Crystal  Symmetry  Theory  Longitudinal sound velocity vL [km/s]
Au₂AsSb₂  C2/m  ML-DFT (r2SCAN)  3.3
Ca2Pd6P3  P-62m  ML-DFT (r2SCAN)  5.1
SrSi₂Ag₄GeTe₈  C2/c  ML-DFT (r2SCAN)  3.0
Ca₁₁P₁₂S₃₆  P1  ML-r2SCAN+U  4.5
Al₄Au₄Sr₃  I-43m  ML-DFT (r2SCAN)  3.5
Ag₅Sc₃Ge₂Te₄Se₆  P-1  ML-DFT (r2SCAN)  3.2
HfNiPtTi  C2/m  ML-DFT (r2SCAN)  4.5
ZnGe₂F₆  P2₁/c  ML-r2SCAN+U  2.4
PdSrP  P6₃/mmc  ML-DFT (r2SCAN)  4.8
PtFeGaY  P-62m  ML-DFT (r2SCAN)  4.2
GaZn₄Ti₅  P4/mmm  ML-DFT (r2SCAN)  5.8
Na2TeI6  P21/c  ML-r2SCAN+rVV10  2.2
La6As3PTh2  C2/m  ML-r2SCAN+rVV10  3.9
Zn₃Ni₂Sc₃  Cmcm  ML-DFT (r2SCAN)  4.9
PtAgAsO₆  P2/m  ML-DFT (r2SCAN)  5.1
C₈H₁₈N₂O₄  P-1  ML-r2SCAN+rVV10  4.5
AlIn₂Sc₂  Fdd2  ML-DFT (r2SCAN)  4.9
La2NiPt4Ta3  P-4m2  ML-DFT (r2SCAN)  3.9
LaRuNbGe2  I-4m2  ML-DFT (r2SCAN)  4.8
Ti₅MnS₁₀  P-3m1  ML-r2SCAN+rVV10  5.3
Te₃Ni₃Pd₂  Pmmm  ML-DFT (r2SCAN)  3.8
Hf₄Sc₃N₈  C2/m  ML-r2SCAN+rVV10  7.1
Mn₆Sr₃Ra₂BaO₁₈  P-1  ML-r2SCAN+U  5.3
Ga₄AuPdY₂  Amm2  ML-DFT (r2SCAN)  4.7
GaRhRuSc  Pmmm  ML-DFT (r2SCAN)  5.7
AgRh₃Ba₂Sb₄  P-4m2  ML-r2SCAN+rVV10  4.0
Pd₇Sn₂Ni₁₄Ga₂In₂₄Y₂₁  P1  ML-DFT (r2SCAN)  4.4
RuScTaGe  F-43m  ML-DFT (r2SCAN)  4.9
Pt₃GaV₃  Immm  ML-DFT (r2SCAN)  4.8
ScZrPd2Ge4  P-1  ML-DFT (r2SCAN)  5.0
Nb8Al4C3O  P-3m1  ML-DFT (r2SCAN)  7.2
Cr₅MnS₁₀  P-3m1  ML-r2SCAN+rVV10  5.3